Machine-learning estimates, not calculations

formula & theory & remark & W_sep [J m-2] \\
\hline
Pm-3m YbHg (110)/Im-3m Fe (100) junction & surrogate r2SCAN+rVV10 & - & 2.23 \\
P6/mmm TaB2 (10-12)/R-3c AlF3 (01-12) junction & surrogate r2SCAN+rVV10 & this method failed a lab check: work of separation & 0.68 \\
Mg(0001) on MoN(10−11) (δ-MoN structure) & surrogate r2SCAN+rVV10 & this method has passed no lab check, and failed one on pairs that react & 2.39 \\
Pm-3m TbZn(111) on P63/mmc Li3As(10-10) & surrogate r2SCAN+rVV10 & this method failed a lab check: work of separation & 1.39 \\
P-43m Cu3TaTe4 (110)/F-43m ZrCoBi (110) junction & surrogate r2SCAN+rVV10 & - & 1.18 \\
C2/m Pt3Si (110)/P-3m1 CaMg2Sb2 (0001) junction & surrogate r2SCAN+rVV10 & this method failed a lab check: work of separation & 1.84 \\
P2_13 PtAl (110)/P6_3/mmc Ho (10-11) junction & surrogate r2SCAN+rVV10 & - & 3.6 \\
I4/mcm W5Si3 (110)/P-6m2 WN (0001) junction & surrogate r2SCAN+rVV10 & - & 6.04 \\
Fm-3m ZrC (100)/P6_3/mmc Re (0001) junction & surrogate r2SCAN+rVV10 & - & 3.56 \\
C2/m SrBi2O4 (100)/Fm-3m Cs2TeCl6 (110) junction & surrogate r2SCAN+rVV10 & - & 0.18 \\
I4_1/amd Mg2NF (101)/F-43m BeS (110) junction & surrogate r2SCAN+rVV10 & - & 0.67 \\
Cmcm CrB (010)/Pmmn Ag3Sn (001) junction & surrogate r2SCAN+rVV10 & - & 2.88 \\
Pm-3m CoAl (100)/P-43m Cu3NbSe4 (100) junction & surrogate r2SCAN+rVV10 & this method failed a lab check: work of separation & 2.63 \\
Cmmm Ta5B6 (010)/F-43m CdS (110) junction & surrogate r2SCAN+rVV10 & this method failed a lab check: work of separation & 1.68 \\
Nb(110) on ZnWO4(010) (wolframite structure) & surrogate r2SCAN+rVV10 & this method failed a lab check: a work of adhesion's change between two substrates & 2.1 \\
Pnnm PtGe2 (110)/Amm2 BaTiO3 (100) junction & surrogate r2SCAN+rVV10 & this method failed a lab check: work of separation & 0.92 \\